Estimates, from a fitted model

# ML-estimated rigidity modulus [GPa]; ML-estimated thermal conductivity [W/(m K)]; ML-estimated Debye temperature [K]
TlRu: 51 15.3 222
RbCaMnClF4: 23.0 1.52 313
hexagonal Cr₀.₀₄Ti₁.₉₆CS (P6₃/mmc): 126 22.9 750
Ir₇C₃: 139 22.9 332
Sc₃Sn: 38.1 6.0 312
Hf₃AlC: 96 20.0 355
NbZnSb₂Ni₂: 53 6.9 303
Al₂Ti₃C: 93 23.4 605
cubic Mn₂.₄₃Fe₀.₄₇Ca₀.₁₂Al₁.₇₈Sm₀.₂Si₃O₁₂ (Ia3̄d): 95 4.14 710
Mg₂Sn₀.₁₅₈Si₀.₆₃₂Ge₀.₂Sb₀.₀₁: 44.4 3.04 492
Sn₀.₁Mg₂Bi₀.₀₁Si₀.₄₉Ge₀.₄: 44.5 3.11 487
Ca₀.₉₉Ti₀.₀₁O₂H₂: 20.7 13.0 411
N0.03Ni0.97: 82 103 455
hexagonal Ti₀.₉Ga₀.₁ (P6₃/mmc): 51 7.3 408
IrSi₂: 48.5 44.0 307
TiCdNi2Sb2: 46.3 3.02 299